Surrogate-model predictions

According to ML-predicted HSE06 hybrid DFT, Bᵢ migration in monoclinic hafnium dioxide (P2₁/c) (q = -1) has a migration barrier of 1.89 eV.
According to estimated HSE06 hybrid DFT, diffusion of the Fe_{Zn}-V_{Zn} complex in zinc blende ZnTe (F4̄3m) (q = -1) has a migration barrier of 1.34 eV.
At the estimated r2SCAN meta-GGA level, Biᵢ migration in 3C-silicon carbide (F4̄3m) (q = +5) shows a migration barrier of 4.31 eV.
At the ML-estimated r2SCAN meta-GGA level, Hf migration by the interstitial mechanism in InGaAs2 (P-4m2) (ordered zinc-blende, charge +4) shows a migration barrier of 1.72 eV.
According to estimated r2SCAN meta-GGA, Hfᵢ migration in tetragonal zirconium oxide (P4₂/nmc) (q = +4) has a migration barrier of 2.7 eV.
According to surrogate r2SCAN meta-GGA, diffusion of the Cu_{Cd}-V_{Cd} complex in zinc blende cadmium telluride (F4̄3m) (q = -2) has a migration barrier of 1.24 eV.
According to surrogate r2SCAN meta-GGA, Snᵢ migration in bixbyite scandium(III) oxide (Ia3̄) (q = +2) has a migration barrier of 1.7 eV.
According to ML-predicted r2SCAN meta-GGA, diffusion of the Lu_{Ir}-V_{Ir} complex in fcc iridium (Fm3̄m) has a migration barrier of 2.67 eV.
According to ML-r2SCAN meta-GGA, diffusion of the Se_{O}-V_{O} complex in corundum aluminium oxide (R3̄c) (q = 0) has a migration barrier of 4.87 eV.
According to ML-estimated r2SCAN meta-GGA, Wᵢ migration in zinc blende gallium(III) arsenide (F4̄3m) (q = +3) has a migration barrier of 1.66 eV.
According to ML-HSE06 hybrid DFT, Ge migration by the interstitial mechanism in CaF2 (Fm-3m) (fluorite-type, charge +2) has a migration barrier of 1.72 eV.
According to ML-estimated r2SCAN meta-GGA, Reᵢ migration in ordered zinc blende SiGe (F4̄3m) (q = 0) has a migration barrier of 1.25 eV.